Neural-network predictions (not simulated directly).

Within ML-r2SCAN, a-HfO2 with a largely disordered MgNi metal gate, interfacial oxygen 4.5 nm⁻² (remark: a learned potential made the glass; this method failed a lab check) is found to have an EWF of 3.8 eV. Within ML-r2SCAN, Zn3Ba4Si20 in No. 10 is found to have a plasma energy ħω_p of 2.4 eV. SnSr3O4 in No. 65 was studied in ML-r²SCAN+rVV10, where its shear elastic modulus equals 53 GPa. amorphous 46La2O3–54HfO2 (mol%) was studied in ML-r²SCAN+rVV10 (remark: a learned potential made the glass), where its formation energy relative to the pure elements equals -3.8 eV atom⁻¹. Within ML-r²SCAN+rVV10, Ag7MgPm8As14P2 in No. 10 is found to have an enthalpy of formation of -0.9 eV atom⁻¹. Within an ML model of a dielectric-dependent hybrid + SOC, the BiYO3–Ba0.5Sr0.5Hf0.25Sn0.75O3 heterointerface, pseudomorphic on BaSnO3(001) (remark: this method failed a lab check) is found to have a conduction-band offset (second layer minus the first layer) of -0.5 eV. the a-SiO2/a-HfO2 interface with Ge–Be oxide interlayer (cation ratio 75:25) was studied in ML-r2SCAN (remark: a learned potential made the glass; this method failed a lab check; the HfO2 is largely crystalline), where its gate threshold voltage shift equals 0.01 V. Within ML-r2SCAN, Rb3GdSi2O7 in P63/mmc is found to have a shear elastic modulus of 39 GPa. Within ML-r²SCAN with HSE06 band edges, a Cl dopant on an O site in AlGaAg2O4 in No. 164 (remark: further charges may be stable) is found to have a (+1/0) thermodynamic transition level above the valence band edge of 2.4 eV. AgCu2La3F24 in No. 130 was studied in ML-r²SCAN+rVV10, where its predicted E_gap equals 0.7 eV. Within ML-r2SCAN, a Cd2Rb3F7(101) slab in No. 139 (from the bulk band edges) is found to have an IP of 6.2 eV. Ti4PbCu4O11 in No. 2 was studied in ML-r2SCAN, where its hole effective mass equals 6 mₑ. a NbSe2 contact to 1L-h-BN was studied in ML-r²SCAN+rVV10 with HSE06 band edges (remark: this method failed a lab check), where its ΦBn equals 4.0 eV. Be migration by the vacancy mechanism in BeAs2 in C2/c (charge: 2, path: the easiest) was studied in ML-r²SCAN on a learned potential's paths, where its activation energy for migration equals 2.0 eV. Rh3Li in No. 221 was studied in ML-r2SCAN, where its enthalpy of formation equals 0.0 eV atom⁻¹. Within ML-r2SCAN, the BAs(110)/TiFe interface is found to have an interfacial energy σ of 0.9 J m⁻². Within ML-r²SCAN, quasi-harmonic to first order, Y6SO12 in No. 148 is found to have a mean linear thermal expansion coefficient at 300 K from r2SCAN of 8 ppm/K. Within an ML model of a learned potential, amorphous Al65Si35 oxynitride with 36% N is found to have a specific mass of 2.9 g/cm^3. Within ML-r²SCAN+rVV10, Tb2LaAs3 in No. 164 is found to have a shear elastic modulus of 54 GPa. Within ML-r2SCAN, Ru2ScHo2Si3 in No. 38 is found to have an enthalpy of formation of -0.9 eV atom⁻¹. Within ML-r²SCAN with HSE06 band edges, the SiGe(001)/IrSn2 interface (remark: this method failed a lab check) is found to have a ΦBn of 0.8 eV. Within ML-HSE06, B4Pt3Se9 in No. 194 is found to have an ε_inf of 7.9. CoCs5Sb6SeO15 in No. 123 was studied in ML-r²SCAN+rVV10, where its electron band mass equals 0.6 mₑ. Within ML-r2SCAN, a SrTeGeO5(100) slab in No. 15 is found to have an IP of 5.9 eV. Within ML-HSE06 + SOC, the AlAs0.1875Sb0.8125–InP heterointerface, pseudomorphic on AlSb(001) (remark: this method failed a lab check) is found to have a valence-band offset (first layer minus the second layer) of 0.3 eV. ThCa4B7C17 in No. 1 was studied in ML-r2SCAN, where its shear elastic modulus equals 85 GPa. Within ML-r2SCAN, the (100) surface plane of FeSbO4 (iron(III) antimonate) in No. 14 is found to have an E_surf of 1.1 J m⁻². Within ML-RPBE, a TaSc6O12(10-14) slab in No. 148 is found to have a HCOO adsorption energy (RPBE) of -0.8 eV. A Na dopant on a Ca site in orthorhombic dicalcium germanide was studied in ML-HSE06 (remark: further charges may be stable), where its (+1/0) thermodynamic transition level above the valence band edge equals 0.0 eV. The (101) surface of Sr3In2P4 in C2/c (from the bulk band edges) was studied in ML-r²SCAN+rVV10, where its IP equals 3.8 eV. Within ML-r2SCAN, a neutral Se vacancy in Na3AsSe3 in P213 (Se-rich) is found to have a defect formation energy of 1.9 eV. PtLaSr2O6 in No. 225 was studied in ML-r2SCAN, where its compression modulus equals 139 GPa.